Note: every value here is a machine-learned estimate of the named method's result; none was calculated or measured. Some random noise has been added.

Q: What is the ML-predicted r²SCAN+rVV10 impurity-modified work of separation for the CoAl(110)-on-MoB2(01-12) (rhombohedral MoB2 type) interface carrying Cl at a dose of 7.7e14 cm^-2 (remark: this method has passed no lab check, and failed one on pairs that react)? A: 0.83 J/m².
Within ML-predicted r²SCAN+rVV10, the relaxed work of separation (impurity left on the energetically preferred surface) for an interface holding a sheet density of 6.9e14 O atoms per cm² between TiN(001) and TaN-terminated Ta2N(11-21) (ε-Fe2N type) (remark: this method has passed no lab check, and failed one on pairs that react) comes to about 1.46 J/m².
Within the ML-predicted r²SCAN+rVV10 approximation, the relaxed work of adhesion for the Bi(0001)/ZrO2(-111) (baddeleyite structure) junction incorporating Mg impurities at 5.3e14 cm⁻² (remark: this method failed a lab check: a work of adhesion's change between two substrates) takes the value 0.6 J/m².
Property: relaxed work of separation (cost per unit area of detaching the film, with the impurity on the more favourable face); system: Cd(0001) on Al-terminated AlB2(0001) (aluminium diboride type) with 11.0 atoms of F per square nanometre trapped beneath the film (remark: this method has passed no lab check, and failed one on pairs that react); ML-predicted r²SCAN+rVV10 value: about 0.62 J/m².
In the ML-predicted r2SCAN description of a layer of La(111) on a substrate of Ti2N(101) (anti-rutile type) with 8.8e14 atoms/cm² of F sandwiched between them (remark: not checked against measurements), the interfacial work of separation is 1.4 J/m².
Here the relaxed interfacial work of separation for Rh(111)/YF3(010) (β-YF3 type) with 10.8 C atoms per square nanometre between film and substrate (remark: not checked against measurements) is given by ML-predicted r2SCAN as 0.2 J/m².
The ML-predicted r2SCAN relaxed interfacial work of separation for the Ir(111)/V-terminated VB2(0001) (aluminium diboride type) stack with O at a dose of 3.7e14 cm^-2 between the layers (remark: not checked against measurements) is about 3.2 J/m².
Density functional theory with ML-predicted r2SCAN puts the film-substrate work of separation (including relaxation, with the impurity remaining on the surface where it is more stable) for the Cr(110)/TiB(101) (FeB type) interface after the addition of 7.2 atoms/nm² of F (remark: not checked against measurements) at 1.2 J/m².
Going by ML-predicted r2SCAN, the work of separation after relaxation for Tl(0001) in contact with TaC(001) (rock salt type) across an interface containing Cl at 6.0 atoms per nm² (remark: not checked against measurements) should be 0.48 J/m².
As for the Ir(111)/MoB2(01-12) (rhombohedral MoB2 type) interface with 0.86 ML of F (remark: not checked against measurements), the interfacial work of separation with ML-predicted r2SCAN comes out at 0.2 J/m².
Turning to the NiAl(110)/Li2O(110) (antifluorite type) junction incorporating 9.1 atoms/nm² of B (remark: not checked against measurements), the ML-predicted r2SCAN relaxed film-substrate work of separation amounts to 1.6 J/m².
With exchange and correlation described by ML-predicted r2SCAN, the interfacial work of separation (both surfaces relaxed, impurity retained by the one that binds it more strongly) for La2SiO5(100) (X1 oxyorthosilicate type) coated with Pt(001), with 5.7 atoms/nm² of Cl at the boundary (remark: not checked against measurements) is 0.4 J/m².
With the ML-predicted r2SCAN functional, the interfacial work of separation for the Tl(0001)/B-terminated TaB2(0001) (aluminium diboride type) interface after the addition of 12.1 atoms of Cl per square nanometre (remark: not checked against measurements) works out to 0.0 J/m².
